Estimates for ideal, clean interfaces

When a film of tetragonal W$_{5}$Si$_{3}$(110) on TiSi$_{2}$(010) (Cmcm) is calculated with ML-estimated r²SCAN+rVV10, the ideal work of separation is 4.1 J/m2. We ran ML-estimated r²SCAN+rVV10 on a film of cubic BN(110) on monoclinic Cu$_{2}$SiS$_{3}$(010) and found that its ideal work of separation is 1.1 J/m2.